Estimated by a model fitted to DFT

SrSn2As2(0001) (R-3m)/Ta(100) (Im-3m) interface by ML-estimated r²SCAN+rVV10 => work of separation (WoS) 2.08 J/m2
Ir(111) (Fm-3m)/Nb3Si2(110) (P4/mbm) interface by ML-estimated r²SCAN+rVV10 => work of separation (WoS) 5.66 J/m2
Y3Ge5(001) (Fdd2)/BaNbO3(100) (Pm-3m) interface by ML-estimated r²SCAN+rVV10 => work of separation (WoS) 1.86 J/m2
Be(0001) in contact with ZrO2(110) (polar orthorhombic hafnia type) by ML-estimated r²SCAN+rVV10 (remark: this method failed a lab check: a work of adhesion's change between two substrates) => interfacial cleavage energy 1.58 J/m2
Zr(0001) in contact with W-terminated tungsten carbide-structured WC(0001) by ML-estimated r²SCAN+rVV10 (remark: this method has passed no lab check, and failed one on pairs that react) => interfacial cleavage energy 4.53 J/m2
Sr(111) on MoSi2(110) (molybdenum disilicide structure) by ML-estimated r²SCAN+rVV10 (remark: this method has passed no lab check, and failed one on pairs that react) => interfacial cleavage energy 1.64 J/m2
Ga(010) on BaSO4(100) (baryte structure) by ML-estimated r²SCAN+rVV10 (remark: this method failed a lab check: a work of adhesion's change between two substrates) => interfacial cleavage energy 0.57 J/m2
Au(100) (Fm-3m)/CsCl(110) (Pm-3m) interface by ML-estimated r²SCAN+rVV10 (remark: this method failed a lab check: work of separation) => work of separation (WoS) 0.46 J/m2
Pm-3m KMgH3(110) on I-42d CuAlSe2(110) by ML-estimated r²SCAN+rVV10 => work of separation (WoS) 1.17 J/m2
P4/mmm MnGa(001) on I4/m Nb5Te4(110) by ML-estimated r²SCAN+rVV10 => work of separation (WoS) 1.74 J/m2
Zr2InN(0001) (P63/mmc)/SrBr2(001) (P4/n) interface by ML-estimated r²SCAN+rVV10 (remark: this method failed a lab check: work of separation) => work of separation (WoS) 0.8 J/m2
Lu2SiO5(10-1) (C2/c)/BeS(111)B (F-43m) interface by ML-estimated r²SCAN+rVV10 => work of separation (WoS) 1.37 J/m2
Cu(001) on B-ended YB2(0001) (aluminium diboride structure) by ML-estimated r²SCAN+rVV10 (remark: this method has passed no lab check, and failed one on pairs that react) => interfacial cleavage energy 4.48 J/m2
NbTe4(110) (P4/mcc)/Ca4Sb2O(001) (I4/mmm) interface by ML-estimated r²SCAN+rVV10 (remark: this method failed a lab check: work of separation) => work of separation (WoS) 0.42 J/m2
Ce(111) in contact with SiC(110) (zinc blende type) by ML-estimated r²SCAN+rVV10 (remark: this method failed its lab check) => interfacial cleavage energy 3.27 J/m2
MoP(10-10) (P-6m2)/Ni3C(01-12) (R-3c) interface by ML-estimated r²SCAN+rVV10 => work of separation (WoS) 3.88 J/m2